Calculated results with some random noise added

crystal; symmetry; case; functional; result
beta-Ga₂O₃; No. 12; Al-Ga pair (Al_Ga–Gaᵢ); approximate HSE06; binding energy (Al_Ga⁰ + Gaᵢ³⁺ -> (Al_Ga–Gaᵢ)³⁺, isolated defects minus complex) 0.1 eV
baddeleyite (ZrO₂); -; N-Si pair (N_O–Si_Zr); approximate HSE06; binding energy (N_O¹⁻ + Si_Zr⁰ -> (N_O–Si_Zr)¹⁻, isolated defects minus complex) 0.63 eV
diamond-cubic Ge; Fd-3m; C on Ge's site next to interstitial H; approximate HSE06; binding energy (C_Ge⁰ + Hᵢ¹⁻ -> (C_Ge–Hᵢ)¹⁻, isolated defects minus complex) 1.33 eV
monoclinic HfO₂; -; F-vacancy pair (F_O–V_O); approximate HSE06; binding energy (F_O¹⁺ + V_O⁰ -> (F_O–V_O)¹⁺, isolated defects minus complex) 0.19 eV